ML-r2SCAN predicts that Li₂MnCd₅GeSe₅S₄ in Cm (300 K) has a heat-capacity-weighted anharmonic phonon linewidth as a percentage of frequency of 2.21.
ML-r2SCAN gives K₂B₂SbAsO₈ in P3m1 (300 K) a heat-capacity-weighted anharmonic phonon linewidth as a percentage of frequency of 6.85.
ML-r²SCAN+rVV10 gives Bi₃NdO₆ in R3m (300 K) a heat-capacity-weighted anharmonic phonon linewidth as a percentage of frequency of 6.15.
ML-r²SCAN+rVV10 gives C₂H₆PtO₆P₂ in P1̄ (300 K) a heat-capacity-weighted anharmonic phonon linewidth as a percentage of frequency of 4.18.